A fitted model's guesses (not calculations):

formula; space group; case; theory; heat of solution ΔH_sol from the pure element [eV]
face-centered cubic Rh; -; dilute Si impurity; ML-DFT-r2SCAN; -1.57
Pd; No. 194; dilute Sn impurity; ML-DFT-r2SCAN; -1.95
Pt; No. 139; dilute Se impurity; ML-DFT-r2SCAN; 1.42
Ir; No. 225; dilute Ag impurity; ML-DFT-r2SCAN; 1.61
Sb; No. 166; dilute La impurity; ML-r2SCAN+rVV10; -1.26
Ni; No. 194; dilute Au impurity; ML-DFT-r2SCAN; 0.80
Ti; No. 194; dilute Fe impurity; ML-DFT-r2SCAN; 0.63
Cr; No. 229; dilute Al impurity; ML-DFT-r2SCAN; -0.40
Ag; No. 225; dilute W impurity; ML-DFT-r2SCAN; 3.40
Nb; No. 229; dilute Mg impurity; ML-DFT-r2SCAN; 0.73
W; No. 229; dilute Bi impurity; ML-DFT-r2SCAN; 3.99
Cu; Im-3m; dilute Pd solute; ML-DFT-r2SCAN; -0.33
Mn; No. 217; dilute Sn impurity; ML-DFT-r2SCAN; -0.26
Al; No. 225; dilute Cu impurity; ML-DFT-r2SCAN; -0.09
Zr; No. 191; dilute Au impurity; ML-DFT-r2SCAN; -0.76
Ta; No. 139; dilute Ir impurity; ML-DFT-r2SCAN; -1.83
Bi; R-3m; dilute W solute; ML-r2SCAN+rVV10; 3.96
Ru; No. 194; dilute Cu impurity; ML-DFT-r2SCAN; 0.90
Si; No. 141; dilute La impurity; ML-DFT-r2SCAN; 1.23